README: all listed values are machine-learned estimates of what the stated method would give and should not be cited as calculations or measurements. Some random noise has been added.

This section concerns a single Cl interstitial directly beside Br on a host lattice site in germanium, whose neutral complex binding energy in ML-predicted HSE06 is 2.1 eV.
The predicted work of separation after relaxation for the TiN(001)-on-TaN(110) (rock salt structure) interface carrying H at 9.2 atoms per nm² (remark: not checked against measurements), using ML-predicted r2SCAN, is 0.5 J/m².
For a system consisting of a film of RuAl(110) on MgAl2O4(001) (spinel structure) with N at 13.8 atoms per nm² at the interface (remark: this method failed a lab check: a work of adhesion's change between two substrates), the ML-predicted r2SCAN+rVV10 work of adhesion (energy per area to part the interface into relaxed surfaces, leaving the impurity where the energy is lower) is 0.4 J/m2.
For reference, the ML-predicted HSE06 neutral binding energy (referenced to the two isolated neutral defects, positive if pairing is favoured) for a complex of P on the S sublattice and the F_S substitutional defect at nearest-neighbour separation in WS2 (P63/mmc) is about 1.3 eV.
The ML-predicted r2SCAN prediction for the relaxed work of adhesion of the Au(111)/rhombohedral trifluoride-type AlF3(01-12) junction incorporating 8.3 atoms/nm² of C (remark: not checked against measurements) is 0.1 J/m².
Using ML-predicted HSE06, we find that the defect binding energy (pair and separate parts all uncharged, positive means bound) for one W atom in an interstitial position with an extra Li atom between lattice sites as its nearest neighbour in GaP (F-43m) is 0.7 eV.
Note on Pd(001) bonded to RuO2(101) (rutile structure) with C impurities at 2.7e14 cm⁻² in between (remark: this method has passed no lab check, and failed one on pairs that react): relaxed interfacial work of separation with ML-predicted r2SCAN+rVV10 is 1.7 J/m2.
Property: defect binding energy (pair and separate parts all uncharged, positive means bound); system: the Zr interstitial next to Sc at an interstitial site in BAs; ML-predicted HSE06 value: 1.8 eV.
Going by ML-predicted HSE06, the pair dissociation energy (energy needed to split the neutral pair into isolated neutral defects) for a vacancy on the Si sublattice immediately neighbouring one Ag atom in an interstitial position in SiGe (F-43m) should be 3.3 eV.
Within the ML-predicted r2SCAN approximation, the segregation energy per dopant atom for one Ni atom in an interstitial position at the interface that Si(111) forms with WP2 (remark: an idealized interface) takes the value -2.04 eV.
